Predictions of a model fitted to DFT for known or invented materials (not calculations).

crystal, theory, remark, elastic modulus [GPa]
amorphous In₀.₅Si₀.₂₆Sn₀.₂₄O₁.₇₅, ML-r²SCAN+rVV10, a learned potential made the glass, 99
amorphous Ge11Se58Te31, ML-r²SCAN+rVV10, a learned potential made the glass, 15.6
amorphous As4Ta64S32, ML-r²SCAN+rVV10, a learned potential made the glass, 136
amorphous Ag₃₂Se₇Te₆₁, ML-r²SCAN+rVV10, a learned potential made the glass, 32.4
amorphous Ti69Zr31 oxide, ML-r²SCAN+rVV10, a learned potential made the glass, 130
amorphous Si35Ti28Al24B13 oxide, ML-r²SCAN+rVV10, a learned potential made the glass, 76
amorphous Al59Zn33N8 oxide, ML-r²SCAN+rVV10, a learned potential made the glass, 127
amorphous Si₀.₇₇Ga₀.₁₄Hf₀.₀₉O₁.₉₃, ML-r²SCAN+rVV10, a learned potential made the glass, 67